CoOF(100) slab (#12), from the bulk band edges | ML-HSE06 | VBM depth below vacuum 8.97 eV
RaCuO2 (Cmcm), (130) surface, from the bulk band edges | ML-r2SCAN | VBM depth below vacuum 3.42 eV
BaCuSe2(011) slab (#14), from the bulk band edges | ML-r²SCAN+rVV10 | VBM depth below vacuum 4.38 eV
CsZn2GeP3(100) slab (#40), from the bulk band edges | ML-r2SCAN | VBM depth below vacuum 2.72 eV
Y15MnO16(O2)8(20-1) slab (#8), from the bulk band edges | ML-r2SCAN | VBM depth below vacuum 5.89 eV
Ba3HfRu2O9(001) slab (#15), from the bulk band edges | ML-HSE06 | VBM depth below vacuum 4.79 eV
SrCl2(110) slab (#136), from the bulk band edges | ML-r²SCAN+rVV10 | VBM depth below vacuum 8.07 eV
Mn(OH)Br (Pnma), (100) surface, from the bulk band edges | ML-HSE06 | VBM depth below vacuum 6.80 eV
Rb2NiNp3O12(01-15) slab (#166), from the bulk band edges | ML-HSE06 | VBM depth below vacuum 7.00 eV
SrMgFe(PO4)2(101) slab (#2), from the bulk band edges | ML-r²SCAN+U+rVV10 | VBM depth below vacuum 5.11 eV
CaTiN2(001) slab (#141), from the bulk band edges | ML-HSE06 | VBM depth below vacuum 3.60 eV
RbP7(010) slab (#57), from the bulk band edges | ML-r²SCAN+rVV10 | VBM depth below vacuum 4.39 eV
Lu2InAsN2(1-10) slab (#2), from the bulk band edges | ML-r2SCAN | VBM depth below vacuum 4.11 eV
Nb9O21(AsO4) (#82), (101)-oriented surface, from the bulk band edges | ML-r2SCAN | VBM depth below vacuum 8.32 eV
C2H10O3S(10-2) slab (#14), from the bulk band edges | ML-r²SCAN+rVV10 | VBM depth below vacuum 5.85 eV
LuTaO4(001) slab (#88), from the bulk band edges | ML-HSE06 | VBM depth below vacuum 8.82 eV